Mg4Hg4S7O (Immm) | ML-r2SCAN | high-frequency dielectric constant ε∞ 6.78
Zr6Zn2GaB3Rh21(110) surface (Fm-3m) | ML-r2SCAN+rVV10 | E_vac − EF 4.36 eV
a-Ge0.41As0.25Te0.24Se0.1 | an ML model of a learned potential | ρ 5.04 g/cm³
amorphous Sb14Ta19Se41Te26 | ML-r2SCAN (remark: a learned potential made the glass) | static relative permittivity 24.1
Na2MgCdP2 (I-42d), temperature: 300 | ML-r2SCAN | direction-averaged phonon thermal conductivity of the isotopically pure crystal at room temperature from the Boltzmann transport equation with r2SCAN 1.73 W/m-K
Sr2Rh2Sb (P2_1) | ML-r2SCAN (remark: without LO-TO splitting) | highest optical phonon frequency at Γ 210 cm⁻¹
a-Ge0.03Te0.41S0.56 | ML-r2SCAN+rVV10 (remark: a learned potential made the glass) | ρ 3.97 g/cm³
Al0.8125Ga0.1875As0.0625Sb0.9375/InxGa1−xAs (x = 0.0625) heterostructure, coherently strained to (001)-oriented In0.1875Ga0.8125As | ML-HSE06+SOC (remark: this method failed a lab check) | VBO (first layer relative to the second layer) 0.63 eV
Ca5Si3 on BP(001) | ML-r2SCAN | areal energy density of the interface 0.12 J/m²
V3MnRu2O (Fd-3m) | ML-r2SCAN | predicted electronic band gap 0.00 eV
Th3TiO8 (P-1), (1-11) surface | ML-r2SCAN | specific surface energy 0.97 J/m²
Mg3Al deposited on ZrO2 | ML-r2SCAN (remark: a learned potential made the glass) | unrelaxed work of separation 2.02 J/m²
Ni2SiTe3 (Cc) | ML-r2SCAN | direction-averaged phonon thermal conductivity of the isotopically pure crystal at room temperature from the Boltzmann transport equation with r2SCAN 4.4 W/m-K
TaVRuAl (F-43m) | ML-r2SCAN | enthalpy of formation -0.55 eV atom⁻¹
Na2GeOSe2 (P2_1/c), germanium-on-selenium antisite defect (GeSe) | ML-r2SCAN with HSE06 band edges (remark: further charges may be stable) | acceptor ionization energy (-1/0) 2.21 eV
Pb(111) in contact with rock salt-structured LiF(001) | ML-r2SCAN+rVV10 with HSE06 band edges | n-type barrier height 6.00 eV
LaGaxSc1−xO3 (x = 0.75)/BiYO3 heterostructure, coherently strained to (001)-oriented Ba0.5Pb0.5Sn0.5Ti0.5O3 | an ML model of a dielectric-dependent hybrid+SOC (remark: this method failed a lab check) | CBO (second layer relative to the first layer) -1.56 eV
BaSrLaBiO6 (P-1) | ML-r2SCAN+rVV10 | hole mass 3.7 mₑ
C16H8F4Br2Nb2O2 (R-3) | ML-r2SCAN+rVV10 | conduction-band effective mass 7.6 mₑ
Co4Si3NiIr6 (I4/mmm) | ML-r2SCAN | B0 269 GPa
Tc3Sn(10-10) surface (P6_3/mmc) | ML-RPBE | energy of hydrogen adsorption with the revised Perdew–Burke–Ernzerhof (RPBE) functional -0.48 eV
HfSnF8 (Cmmm) | ML-r2SCAN | conduction-band effective mass 0.73 mₑ
La3Pt4Ge4 (Immm), neutral platinum vacancy (VPt), at the Pt-rich extreme | ML-r2SCAN | ΔEf 1.59 eV
AlxGa1−xAs (x = 0.3125)/AlxGa1−xAs (x = 0.125) heterostructure, coherently strained to (001)-oriented GaAs | ML-HSE06+SOC (remark: this method failed a lab check) | CBO (second layer relative to the first layer) -0.17 eV